Throughout this document, values are a machine-learned model's estimates of what the named functional would produce, not calculations or measurements. Some random noise has been added.

The value we adopt for the ML-estimated r²SCAN work of separation (relaxed separated slabs minus the joined interface, per unit area, with the impurity on its preferred side) of the Fe(110)/Ni2B(101) stack with a sheet density of 9.4e14 Si atoms per cm² between the layers (remark: not checked against measurements) is 3.2 J/m2.
System: a complex of a substitutional Fe dopant and a substitutional Li dopant in diamond cubic Si (Fd-3m); functional: ML-estimated HSE; binding energy of the complex for neutral defects (positive means attraction): about 1.63 eV.
The ML-estimated HSE prediction for the binding energy (positive if they attract) (between neutral defects) of a pair made of a Pd substitutional on Si and a Ga substitutional on Si (Pd$_{\mathrm{Si}}$–Ga$_{\mathrm{Si}}$) in zincblende Si$_{0.5}$Ge$_{0.5}$ (long-range-ordered alloy) is 0.2 eV.
The ML-estimated r2SCAN+rVV10 relaxed work of separation (cost per unit area of detaching the film, with the impurity on the more favourable face) for the Pt(111)-on-CaF2(111) interface carrying 9.0e14 atoms/cm² of S (remark: this method failed a lab check: a work of adhesion's change between two substrates) is 0.4 J/m2.
Estimated binding energy of the added interstitial for one O atom in an interstitial position attached to a vacancy with two Si on neighbouring lattice sites in Ge (germanium) (remark: all defects neutral) (ML-estimated HSE): 3.04 eV.
Our ML-estimated HSE estimate of the binding energy (positive if they attract) (between neutral defects) for a Pt interstitial defect next to a N-for-O substitution in α-SnO is 0.88 eV.
ML-estimated HSE association energy (neutral defects, positive = bound) for interstitial Cr next to interstitial Mn in zinc-blende SiGe (F-43m, an ordered alloy): 1.47 eV.
The table lists the ML-estimated HSE complex binding energy (positive means attraction) for neutral defects for Cl$_{\mathrm{i}}$-Al$_{\mathrm{Ge}}$ in diamond-cubic Ge (No. 227) as 1.22 eV.
ML-estimated r2SCAN+rVV10 relaxed separation energy per unit area for the Re(0001)/Ta-ended Ta2B(001) interface with 11.0 Mn atoms per square nanometre (remark: this method has passed no lab check, and failed one on pairs that react): 4.9 J/m2.
The ML-estimated HSE functional places the binding energy Eb for neutral pair from neutral constituents (positive = bound) for the Ge-vacancy pair (Ge_Ca–V_Ca) in calcium difluoride (Fm3̄m) at about 7.2 eV.
[ML-estimated HSE] The binding energy (positive if they attract) (between neutral defects) for a vacancy of O next to interstitial Sc in tetragonal SrTiO3 (I4/mcm) is -0.10 eV.
Going by ML-estimated HSE, the pairing energy (neutral pair from neutral constituents, > 0 is attractive) for Ni at an interstitial site neighboring O substituting for Ge in zinc-blende Si0.5Ge0.5 (an ordered alloy) should be 2.1 eV.
Entry for the Ge-C pair (Ge_W–C_i) in 2H-WS2 (No. 194): ML-estimated HSE pair binding energy (positive means attraction) for neutral defects = 2.3 eV.
Applied to the La/Ge(001) heterointerface hosting the Mo_i defect (remark: an idealized interface), ML-estimated r²SCAN gives the minimum segregation energy (interface minus semiconductor interior, at the most favourable site) as about -2.7 eV.
ML-estimated HSE puts the E_bind for neutral defects (energy released on pairing) for Sb incorporated on the O sublattice adjacent to a N interstitial defect in wurtzite beryllium oxide at 2.9 eV.
Entry for Hf at an interstitial site sitting between the V3Pd film and the SiGe(110) surface (remark: an idealized interface): ML-estimated r²SCAN segregation energy (minimum dopant energy over interface sites minus its energy within the semiconductor) = -3.3 eV.
